Approximate values: calculated results with some random noise added.

The predicted transition level above valence band (-2/-4) for the C_{O}–C_{O} center in α-quartz silica (No. 154) (remark: C_O–C_O(-2) has rearranged away from the named sites; C_O–C_O(-4) may not be converged), using approximate HSE06, is 8.08 eV.
The approximate r²SCAN+rVV10 with HSE06 band edges number for the electron barrier from the lower sheet into the upper of HfSe2 on HfSeS is about -0.32 eV.
For the In_{Si}–Au_{Si} center in silicon-I, the transition level below conduction band (0/-1) expected from approximate HSE06 is about 0.59 eV.
Within the approximate HSE06 approximation, the migration barrier (along [0 1 0]) for diffusion of interstitial Ni in orthorhombic yttrium fluoride (charge state 0) takes the value 0.3 eV.
Approximate r²SCAN+rVV10 with HSE06 band edges | a vertical AlOCl/MgI2 heterostructure of monolayers | electron barrier from the lower sheet into the upper | 1.23 eV
Here the top of the highest hop in which the guest moves for migration of the Ag_{Ta}–V_{Ta} pair in rock-salt tantalum carbide (remark: The lowest form has the vacancy as far from the guest as the definition allows, so they may repel, and be kept together only by the definition) is given by approximate r²SCAN as about 0.85 eV.
The approximate r²SCAN lowest energy found relative to the nearest pair (charge -3, 4.27 Å apart) for the C_{O}–Al_{Zr} center in monoclinic zirconium dioxide is -0.56 eV.
Modelling diffusion of interstitial O in wurtzite aluminum nitride (charge state 0) with approximate r²SCAN, one finds that the migration barrier (in all three dimensions) is about 1.93 eV.
The approximate HSE06 data give the transition level above valence band (-1/-2) for the Ta_{Mo}–C_{S} center in 2H-molybdenum disulphide as 1.5 eV.
The activation energy of diffusion for Si migration by the vacancy mechanism in Mo (Im-3m, bcc, on Mo's site, paired with a vacancy of Mo), according to approximate r²SCAN, is about 4.57 eV.
For a system consisting of the Zn_{Ga}–Li_{Ga} center in wurtzite gallium nitride (remark: the host may rearrange around Li_Ga–Zn_Ga(0)), the approximate HSE06 binding energy (positive if they attract) (between neutral defects) is 1.49 eV.
